Surrogate-model predictions

We ran estimated r²SCAN+rVV10 on the tetragonal TiAlN2 (001) [rock salt (100)]/tetragonal Ag2BaGeS4 (001) interface (remark: this method failed a lab check: work of separation) and found that its W_sep is 1.05 J/m2. When P-421m BaS3(100) on Pm-3m SrZrO3(100) is calculated with estimated r²SCAN+rVV10, the W_sep is 0.76 J/m2. We ran estimated r²SCAN+rVV10 on the hexagonal Nb3S4 (10-10)/trigonal PtSe2 (0001) interface and found that its W_sep is 1.16 J/m2. When P42/mnm CrO2(110) on Pnma CuSbS2(001) is calculated with estimated r²SCAN+rVV10 (remark: this method failed a lab check: work of separation), the W_sep is 1.03 J/m2. When Pm-3m BaSnO3(110) on R-3m KPrS2(10-14) is calculated with estimated r²SCAN+rVV10, the W_sep is 0.93 J/m2. When Fm-3m AgBr(100) on Fm-3m SnF3(100) is calculated with estimated r²SCAN+rVV10, the W_sep is 0.28 J/m2. We ran estimated r²SCAN+rVV10 on the fcc Co (110)/hexagonal TaSi2 (10-11) interface and found that its W_sep is 4.95 J/m2. When Cmc21 MoP2(010) on Pbam Y4C5(010) is calculated with estimated r²SCAN+rVV10, the W_sep is 2.56 J/m2.